Estimates for ideal, clean interfaces

compound, method, remark, work of separation [J/m²]
Ni(111) on top of N-terminated Ti3AlN(111), ML-predicted r²SCAN+rVV10, "this method has passed no lab check, and failed one on pairs that react", 3.8
ScGe2(001) [Cmcm] on an Al(100) [Fm-3m] substrate, ML-predicted r²SCAN+rVV10, -, 1.9
HoMg(100) [Pm-3m] on a Ta2B(001) [I4/mcm] substrate, ML-predicted r²SCAN+rVV10, -, 3.4
P63/mcm Ti5Si3(10-10) on Cmcm ZrSi(010), ML-predicted r²SCAN+rVV10, -, 3.4
I-42d ZnGeP2(110) on Pnma GdScO3(100), ML-predicted r²SCAN+rVV10, -, 1.4
Au(100) [Fm-3m] on a HfGe2(010) [Cmcm] substrate, ML-predicted r²SCAN+rVV10, -, 2.7
Ta2N(11-2-1) [P-31m] on a PrHg(111) [Pm-3m] substrate, ML-predicted r²SCAN+rVV10, -, 2.5
YCu5(10-10) [P6/mmm] on a TaB2(10-12) [P6/mmm] substrate, ML-predicted r²SCAN+rVV10, -, 3.3
Ti3AlN(110) [Pm-3m] on a ThOSe(001) [P4/nmm] substrate, ML-predicted r²SCAN+rVV10, this method failed a lab check: work of separation, 1.8
P-43m Cu3VSe4(100) on I-42d ZnSiAs2(100), ML-predicted r²SCAN+rVV10, -, 0.4
Ta3Al2C(110) [P4132] on a BaTiO3(11-20) [R3m] substrate, ML-predicted r²SCAN+rVV10, this method failed a lab check: work of separation, 2.3
Rh(001) on top of KCl(001), ML-predicted r²SCAN+rVV10, this method failed a lab check: a work of adhesion's change between two substrates, 0.6